Values estimated by a neural network for real and hypothetical materials (not simulated directly)

[ML-r2SCAN+U] BaCo₂GeO₆ in P2₁: formation energy = -1.83 eV per atom